Estimates for ideal, clean interfaces

1. orthorhombic ZnGeN₂(010)/cubic Cu₃TaS₄(110) stack: ML-r²SCAN+rVV10 interfacial work of separation 0.92 J m-2
2. rhombohedral Ni₃S₂(101̄1)/NiAs-type RhTe(101̄1) stack: ML-r²SCAN+rVV10 interfacial work of separation 1.49 J m-2
3. Pm-3m ThRh3(111) on Fm-3m Ag(111): ML-r²SCAN+rVV10 interfacial work of separation 2.81 J m-2
4. I-43d Cu15Si4(100) on Pm-3m Ni3Si(100): ML-r²SCAN+rVV10 interfacial work of separation 4.3 J m-2
5. tetragonal BaNb₇O₉(001)/fcc Cu(110) stack: ML-r²SCAN+rVV10 interfacial work of separation 1.43 J m-2
6. cubic ScAl₃(100)/stannite-type Ag₂ZnSnS₄(001) stack: ML-r²SCAN+rVV10 (remark: this method failed a lab check: work of separation) interfacial work of separation 1.44 J m-2
7. rhombohedral B(011̄2)/orthorhombic PbBr₂(100) stack: ML-r²SCAN+rVV10 interfacial work of separation 1.52 J m-2
8. α-Ga(001)/γ-Mg₂GeO₄(111) stack: ML-r²SCAN+rVV10 (remark: this method failed a lab check: work of separation) interfacial work of separation 1.57 J m-2
9. hexagonal NdGa₂(0001)/TiSi₂(111) [Fddd] stack: ML-r²SCAN+rVV10 interfacial work of separation 2.61 J m-2
10. Cmcm YSi(010) on Pnma MoGe2(001): ML-r²SCAN+rVV10 interfacial work of separation 2.28 J m-2
11. P-6m2 NbN(10-10) on Cmcm Pd3S(001): ML-r²SCAN+rVV10 interfacial work of separation 1.86 J m-2
12. rhombohedral Zr₃O(112̄3)/cubic ErSb(100) stack: ML-r²SCAN+rVV10 interfacial work of separation 2.39 J m-2
13. I4/m Ta4N5(100) on Fm-3m Ir(111): ML-r²SCAN+rVV10 interfacial work of separation 3.8 J m-2
14. CaF2-type NiSi₂(111)/cubic TmAu(111) stack: ML-r²SCAN+rVV10 interfacial work of separation 2.68 J m-2
15. Pm-3m SrTl(111) on Pm-3m NbO(100): ML-r²SCAN+rVV10 interfacial work of separation 1.89 J m-2
16. hexagonal V₂AlC(0001)/B2 SmRh(111) stack: ML-r²SCAN+rVV10 interfacial work of separation 3.95 J m-2
17. V(110) on TiSi(110) (FeB structure): ML-r²SCAN+rVV10 (remark: this method has passed no lab check, and failed one on pairs that react) interfacial work of separation 4.12 J m-2
18. Sn(100) bonded to NiSi(011) (MnP type): ML-r²SCAN+rVV10 (remark: this method has passed no lab check, and failed one on pairs that react) interfacial work of separation 1.79 J m-2
19. C2/m TaTe2(20-1) on R-3 La4Ti3O12(0001): ML-r²SCAN+rVV10 (remark: this method failed a lab check: work of separation) interfacial work of separation 0.46 J m-2
20. Fm-3m HfN(100) on P42/mnm GeO2(100): ML-r²SCAN+rVV10 (remark: this method failed a lab check: work of separation) interfacial work of separation 3.06 J m-2
21. bct In(001)/hexagonal MoSe₂(0001) stack: ML-r²SCAN+rVV10 (remark: this method failed a lab check: work of separation) interfacial work of separation 0.41 J m-2
22. tetragonal WSi₂(101)/orthorhombic MoP₂(010) stack: ML-r²SCAN+rVV10 interfacial work of separation 2.03 J m-2
23. Ir(001) bonded to IrSi(011) (MnP type): ML-r²SCAN+rVV10 (remark: this method has passed no lab check, and failed one on pairs that react) interfacial work of separation 4.48 J m-2
24. tetragonal KInTe₂(110)/cubic BAs(110) stack: ML-r²SCAN+rVV10 interfacial work of separation 0.63 J m-2
25. trigonal CaSb₂O₆(101̄1)/chalcopyrite MgGeAs₂(110) stack: ML-r²SCAN+rVV10 interfacial work of separation 1.09 J m-2
26. cubic ZrRu(110)/D0a Cu₃Al(100) stack: ML-r²SCAN+rVV10 interfacial work of separation 3.77 J m-2
27. hexagonal WSe₂(0001)/cubic PbF₂(111) stack: ML-r²SCAN+rVV10 interfacial work of separation 0.29 J m-2
28. Fd-3m YIr2(110) on Fm-3m KBr(110): ML-r²SCAN+rVV10 (remark: this method failed a lab check: work of separation) interfacial work of separation 0.74 J m-2
29. full-Heusler Co₂MnSn(100)/cubic BaF₂(110) stack: ML-r²SCAN+rVV10 (remark: this method failed a lab check: work of separation) interfacial work of separation 0.68 J m-2
30. tetragonal Mo₂N(101)/cubic MgSe₂(110) stack: ML-r²SCAN+rVV10 (remark: this method failed a lab check: work of separation) interfacial work of separation 3 J m-2
31. Fm-3m Co2MnGe(110) on Cc Cu2GeSe3(010): ML-r²SCAN+rVV10 (remark: this method failed a lab check: work of separation) interfacial work of separation 2.03 J m-2
32. tetragonal Pd₄S(001)/rhombohedral CdCN₂(011̄2) stack: ML-r²SCAN+rVV10 (remark: this method failed a lab check: work of separation) interfacial work of separation 1.35 J m-2